| compound | symmetry | case | functional | remark | result |
|---|---|---|---|---|---|
| SrCa2MoN4 | Pmn21 | - | ML-r2SCAN | - | heat of formation -1.16 eV per atom |
| Pn3̄m Cu₂O (110) with a P3̄m1 Hf₂N₂S (011̄1) overlayer | - | - | ML-r2SCAN+rVV10 with HSE06 band edges | - | valence band offset ΔE_v (positive if lower in Cu₂O) -0.09 eV |
| P-3m1 Sc2C(0001) on Pa-3 FeS2(100) | - | - | ML-r2SCAN+rVV10 with HSE06 band edges | this method failed a lab check | Schottky barrier height for electrons 0.39 eV |
| PdCuZnLiF₁₀ | P1 | - | ML-r2SCAN+U | - | heat of formation -1.96 eV per atom |
| KAsO₂ | Pbcm | - | ML-r2SCAN | without LO-TO splitting | highest optical phonon frequency at Γ 825 1/cm |
| WTaZr₃N₃ | R3̄m | - | ML-r2SCAN | - | electrical resistivity at 300 K 24.3 uOhm cm |
| In0.125Al0.875P/Al0.8125Ga0.1875P on GaAs(001) | - | - | ML-HSE06 with spin–orbit coupling | this method failed a lab check | valence band offset ΔE_v (positive if lower in Al₀.₈₁₂₅Ga₀.₁₈₇₅P) -0.07 eV |
| I4/mmm In (110) deposited on Pnma GeSe (100) | - | - | ML-r2SCAN+rVV10 with HSE06 band edges | this method failed a lab check | Schottky barrier height for electrons 0.62 eV |
| Pm3̄m Pd₃Sn (100) deposited on Pnma MoO₃ (100) | - | - | ML-r2SCAN+rVV10 with HSE06 band edges | this method failed a lab check | Schottky barrier height for electrons 0.23 eV |
| Rb₆OSe₂ | P3̄m1 | - | ML-r2SCAN+rVV10 | without LO-TO splitting | highest optical phonon frequency at Γ 264 1/cm |
| 6H-SiC (0001̄) contacted by TiS | - | - | ML-r2SCAN with HSE06 band edges | this method failed a lab check | Schottky barrier height for electrons 0.69 eV |
| SrLaAgS3 | Pnma | (101) surface | ML-r2SCAN | - | E_vac − E_VBM 5.28 eV |
| two-layer YTe₃ slab | - | - | ML-r2SCAN+rVV10 | this method failed a lab check | ideal work of separation 0.380 J m-2 |
| Os(0001) on Li3PO4(010) (lithiophosphate structure) | - | - | ML-r2SCAN+rVV10 with HSE06 band edges | - | Schottky barrier height for electrons 4.33 eV |
| amorphous germanium-antimony-selenium (17 at.% Ge, 21 at.% Sb and 62 at.% Se) | - | - | ML-r2SCAN with HSE06's shift | a learned potential made the glass; this method failed a lab check | estimated band gap energy by the Tauc method 1.58 eV |
| AlZn₃Nb₂(0001) surface | R3̄m | - | ML-BEEF-vdW, on RPBE's structures | - | OOH adsorption energy (BEEF-vdW) 2.38 eV |
| C in the Al matrix (T = 900 K) | - | - | ML-r2SCAN | - | grain-boundary segregation free energy ΔG_seg -0.45 eV |
| C₅NbTe₈ | Pm | - | ML-r2SCAN | - | modulus of rigidity 12.1 GPa |
| WMoBi | P4/nmm | - | ML-r2SCAN | - | modulus of rigidity 30.8 GPa |
| Co₄Ba₂K₁₈O₁₅ | C222 | - | ML-HSE06 | - | estimated energy band gap 2.76 eV |
| CaIn2O4 | Fd-3m | Tm on Ca's site | ML-HSE06 | further charges may be stable; 4f levels left out | (0/+) defect level above the top of the valence band 3.59 eV |
| CoGa₂·2H₂O | C2/m | - | ML-r2SCAN+U+rVV10 | - | estimated energy band gap 2.15 eV |
| BaCe(BO3)2 | Pm | - | ML-r2SCAN+rVV10 | - | modulus of rigidity 33.2 GPa |
| Im3̄m Nb (100) deposited on I4̄3d Bi₄Si₃O₁₂ (100) | - | - | ML-r2SCAN+rVV10 with HSE06 band edges | this method failed a lab check | Schottky barrier height for electrons 2.03 eV |